Output of a DFT surrogate for possibly hypothetical materials (not calculations).

[ML-DFT (r2SCAN)] orthorhombic La-Ni-Ga compound La3NiGa2 (Pnma), (013)-oriented surface: γ_surf = 0.9 J m⁻²
[ML-r2SCAN+rVV10] NaCa2Zr9SbO22 (C2/m), (110) surface: γ_surf = 1.0 J m⁻²
[ML-DFT (r2SCAN)] orthorhombic titanium gallium germanide Ti6GaGe4 (Cmcm), (010)-oriented surface: γ_surf = 1.7 J m⁻²
[ML-DFT (r2SCAN)] rhombohedral Mg2PSe (R3m), (01-18)-oriented surface: γ_surf = 0.5 J m⁻²
[ML-DFT (r2SCAN)] cubic francium sodium magnesium fluoride Fr2NaMgF6 (Fm-3m), (311)-oriented surface: γ_surf = 0.3 J m⁻²
[ML-DFT (r2SCAN)] hexagonal Nb5B4C3 (P-6m2), (11-21)-oriented surface: γ_surf = 2.8 J m⁻²
[ML-DFT (r2SCAN)] hexagonal barium manganese oxide BaMnO3 (P63/mmc), (11-24)-oriented surface: γ_surf = 1.1 J m⁻²
[ML-DFT (r2SCAN)] orthorhombic barium calcium germanide BaCaGe (Pnma), (201)-oriented surface: γ_surf = 0.6 J m⁻²
[ML-DFT (r2SCAN)] orthorhombic Sr-Ti-Sn compound Sr3Ti4Sn4 (Pmmm), (010)-oriented surface: γ_surf = 0.8 J m⁻²
[ML-r2SCAN+U+rVV10] monoclinic nickel vanadium oxide NiV2O6 (C2/m), (10-1)-oriented surface: γ_surf = 0.8 J m⁻²
[ML-r2SCAN+rVV10] monoclinic Mn2GeTaSe6 (P21/m), (103)-oriented surface: γ_surf = 0.3 J m⁻²
[ML-r2SCAN+rVV10] tetragonal copper aluminum thulium telluride Cu2AlTmTe4 (I-4), (100)-oriented surface: γ_surf = 0.6 J m⁻²
[ML-DFT (r2SCAN)] TlAgSO4 (P63), (20-21) surface: γ_surf = 0.3 J m⁻²
[ML-r2SCAN+rVV10] rhombohedral InFe(CO3)2 (R-3), (10-14)-oriented surface: γ_surf = 0.5 J m⁻²
[ML-DFT (r2SCAN)] rhombohedral Lu-Nb-Ni compound Lu2NbNi (R-3m), (11-26)-oriented surface: γ_surf = 1.4 J m⁻²
[ML-DFT (r2SCAN)] tetragonal hafnium germanide Hf2Ge (I4/mcm), (312)-oriented surface: γ_surf = 2.2 J m⁻²
[ML-r2SCAN+rVV10] monoclinic MnSn2S2Cl2 (C2/m), (31-1)-oriented surface: γ_surf = 0.3 J m⁻²
[ML-DFT (r2SCAN)] monoclinic Y-Au compound Y2Au5 (C2/c), (201)-oriented surface: γ_surf = 1.1 J m⁻²
[ML-DFT (r2SCAN)] tetragonal gallium iridium cobalt boride Ga2Ir5CoB2 (P4/mbm), (210)-oriented surface: γ_surf = 2.0 J m⁻²
[ML-DFT (r2SCAN)] orthorhombic samarium bismuth oxide Sm3BiO6 (Cmc21), (221)-oriented surface: γ_surf = 0.8 J m⁻²
[ML-DFT (r2SCAN)] orthorhombic Nb-Co-Pt compound NbCoPt2 (Pmmn), (010)-oriented surface: γ_surf = 2.3 J m⁻²
[ML-DFT (r2SCAN)] orthorhombic La4CBiSb (Cmcm), (112)-oriented surface: γ_surf = 0.7 J m⁻²
[ML-DFT (r2SCAN)] orthorhombic Er2ZnGe8Mo19 (Pmm2), (010)-oriented surface: γ_surf = 2.0 J m⁻²
[ML-DFT (r2SCAN)] tetragonal platinum mercury phosphide Pt5HgP (P4/mmm), (103)-oriented surface: γ_surf = 1.4 J m⁻²